# ML estimates for possibly hypothetical materials (not calculations)

Calculations on Nd on W's site in RbNdW2O8 (Pbcn) with ML-r2SCAN with HSE06 band edges (remark: further charges may be stable; 4f levels left out) yield an acceptor level (0/1−) above Ev of 2.36 eV.

Calculations on Cu2TiSe3 (P2_1/m) with ML-r2SCAN+rVV10 yield a CBM effective mass of 1.21 m0.

With ML-DFT-r2SCAN, we obtain for YMn3Ga4O12 (Im-3) an estimated Eg of 2.76 eV.

With ML-DFT-r2SCAN, we obtain for amorphous SiO2/HfO2 with an oxide layer of 75% Tb and 25% Te (remark: a learned potential made the glass; this method failed a lab check; the HfO2 is largely crystalline) a ΔVT of -0.435 V.

With ML-DFT-r2SCAN, we obtain for the (0001) surface of La3Ti2Pd3 (P63/mcm) a workfunction of 2.86 eV.

Calculations on non-crystalline GeTeSe (atomic ratio Ge:Te:Se = 19:71:10) with ML-r2SCAN+rVV10 (remark: a learned potential made the glass) yield a Young's modulus E of 18.6 GPa.

Calculations on a neutral nitrogen-site vacancy (V(N)) in LaFeN3 (P-1) (nitrogen-rich environment) with ML-DFT-r2SCAN yield an E_form of 0.47 eV.

With ML-r2SCAN with HSE06 band edges, we obtain for ScAs on AlGaN2(000-1) (remark: this method failed a lab check) an electron injection barrier of 1.80 eV.